Estimates, from a fitted model

For each compound: ML-estimated thermal conductivity [W/(cm K)]; ML-estimated bulk modulus [gigapascals]
BSi is 0.370 152
P2Au is 0.0269 94
CdSnPAs is 0.0452 60
Al<sub>0.22</sub>In<sub>0.78</sub>N is 0.232 146
CdCs<sub>2</sub>Pt<sub>3</sub>S<sub>8</sub> is 0.0166 32.6
FFeHS is 0.0297 46.1
ZnGeSb2 is 0.074 57
KS<sub>2</sub>Tl is 0.0100 23.7
CMnNa<sub>3</sub>O<sub>7</sub>Sn is 0.0188 73
NbAlCo is 0.092 186
Al<sub>6</sub>Ge<sub>7</sub>Mg<sub>11</sub>Sn<sub>3</sub> is 0.0438 56
Te<sub>2</sub>H<sub>2</sub>PtC<sub>8</sub>N<sub>10</sub> is 0.0282 11.4
As<sub>5</sub>Co<sub>2</sub>Nb<sub>4</sub>Nd is 0.053 142
Mo<sub>0.6</sub>V<sub>0.4</sub>Se<sub>1.82</sub>Te<sub>0.16</sub> is 0.0413 49.0
P<sub>4</sub>PdSi<sub>3</sub> is 0.090 109
Ce<sub>3</sub>Cl<sub>21</sub>K<sub>6</sub>Nd<sub>2</sub> is 0.0082 25.8
Si3Cu3Sb4 is 0.053 70
Al<sub>3</sub>Br<sub>22</sub>KSe<sub>3</sub> is 0.0059 9.1
O<sub>7</sub>Pr<sub>2</sub>Pt<sub>2</sub> is 0.0498 194
BaBiFS<sub>3</sub>Sr is 0.0078 42.8
Te<sub>0.9</sub>As<sub>0.1</sub> is 0.0183 23.7
S<sub>3</sub>Sr [P-42<sub>1</sub>m] is 0.0182 42.4
BaC<sub>0.98</sub>Ge<sub>0.02</sub>O<sub>3</sub> is 0.0204 49.3
CaGa<sub>2</sub>Te<sub>4</sub> is 0.0107 27.5
Bi2S2.85Se0.15 is 0.0073 37.2
AgKS is 0.0107 32.6
Ge<sub>2</sub>O<sub>8</sub>SrY<sub>2</sub> is 0.0248 104
Ba<sub>3</sub>GeP<sub>8</sub>Zn<sub>7</sub> is 0.0173 60
K<sub>0.98</sub>Li<sub>0.02</sub>GdPdO<sub>3</sub> is 0.0300 89
NaBiTeO is 0.0095 39.2
Ni2Ru is 0.61 240
Co<sub>0.5</sub>Fe<sub>1.5</sub>O<sub>3</sub> is 0.082 211